{"formula": "Re (0001)–single-layer PbI2 interface", "xc": "ML-r2SCAN+rVV10", "unrelaxed work of adhesion [J/m^2]": 0.68}
{"formula": "diamond (111) with a TiSi2 overlayer", "xc": "ML-r2SCAN with HSE06 band edges", "remark": "this method failed a lab check", "ΦBn [eV]": 3.97}
{"formula": "ordered Cs0.5K0.5Cl3", "sg": "P2/m, monoclinic", "xc": "ML-r2SCAN+rVV10", "me* [m0]": 2.49}
{"formula": "Y12Si5S28", "sg": "P3, trigonal", "xc": "ML-DFT (r2SCAN)", "average lattice thermal conductivity κL at 300 K without isotope scattering (Boltzmann transport equation, r2SCAN) [W m⁻¹ K⁻¹]": 1.27}
{"formula": "AuAg4Mn", "sg": "P2/m, monoclinic", "xc": "ML-DFT (r2SCAN)", "B0 [GPa]": 108}
{"formula": "Sc7Au8YTe16", "sg": "Pm, monoclinic", "xc": "ML-r2SCANh", "remark": "without LO-TO splitting", "maximum zone-center phonon frequency (no LO-TO splitting) [cm⁻¹]": 248}
{"formula": "LuNaCs2Cl6", "sg": "Fm-3m, cubic", "xc": "ML-DFT (r2SCAN)", "shear modulus [GPa]": 13.2}
{"formula": "orthorhombic Ag2SO4 (111) covered by cubic TbHg (110), lattice match 2", "xc": "ML-r2SCAN+rVV10", "remark": "this method failed a lab check", "work of separation [J/m^2]": 2.32}
{"formula": "BeTi8B15(110) surface", "sg": "Pmm2, orthorhombic", "xc": "ML-DFT (r2SCAN)", "work function Φ [eV]": 4.36}
{"formula": "Al", "sg": "P6_3/mmc, hexagonal", "case": "dilute Cu solute", "xc": "ML-DFT (r2SCAN)", "enthalpy of solution from the pure element [eV]": -0.01}
{"formula": "Sn2La(010) surface", "sg": "Cmmm, orthorhombic", "xc": "ML-DFT (r2SCAN)", "E_surf [J/m^2]": 0.71}
{"formula": "hexagonal InGaO3 (10-10) covered by hexagonal Sr3GaN3 (0001)", "xc": "ML-r2SCAN+rVV10", "remark": "this method failed a lab check", "work of separation [J/m^2]": 1.55}
{"formula": "GeTeSe", "sg": "Immm", "case": "(001) surface", "xc": "ML-r2SCAN+rVV10", "work function Φ [eV]": 5.11}
{"formula": "HgAg3K3Cl8", "sg": "R-3m, rhombohedral", "xc": "ML-evGW0", "predicted band gap Eg [eV]": 4.60}
{"formula": "NiGe (210) with a Li (110) overlayer", "xc": "ML-r2SCAN+rVV10", "remark": "this method failed a lab check", "work of separation [J/m^2]": 2.18}
{"formula": "amorphous Sb16Se84", "xc": "ML-r2SCAN with HSE06's shift", "remark": "a learned potential made the glass; this method failed a lab check", "predicted Tauc-plot optical bandgap [eV]": 1.26}
{"formula": "AlAs/Si0.625Ge0.375 on GaAs(110)", "xc": "ML-HSE06+SOC", "remark": "this method failed a lab check", "Ev(first layer) - Ev(second layer) [eV]": -0.77}
{"formula": "CsK2RbAg2P2", "sg": "P-3m1", "xc": "ML-r2SCAN+rVV10", "me* [m0]": 0.36}
{"formula": "amorphous Si56La31Y13 oxynitride with 30% N", "xc": "an ML model of a learned potential", "volumetric mass density [g/cc]": 4.41}
{"formula": "Pd2B on α-Ga2O3(0001)", "xc": "ML-r2SCAN with HSE06 band edges", "remark": "this method failed a lab check", "ΦBn [eV]": 1.06}
{"formula": "NbNa4O4", "sg": "I4/mmm, tetragonal", "case": "F_O", "xc": "ML-DD-RSH-CAM", "remark": "further charges may be stable", "(1+/0) CTL above the VBM [eV]": 1.92}
{"formula": "CuLiH2", "sg": "P-4m2, tetragonal", "xc": "ML-hybrid DFT (HSE06)", "predicted band gap Eg [eV]": 1.62}
{"formula": "a-GeTeSe (atomic ratio Ge:Te:Se = 6:12:82)", "xc": "ML-r2SCAN with HSE06's shift", "remark": "a learned potential made the glass; this method failed a lab check", "predicted Tauc-plot optical bandgap [eV]": 1.23}
{"formula": "a-InGeTeSe (atomic ratio In:Ge:Te:Se = 13:16:20:51)", "xc": "ML-r2SCAN+rVV10", "remark": "a learned potential made the glass", "volumetric mass density [g/cc]": 4.97}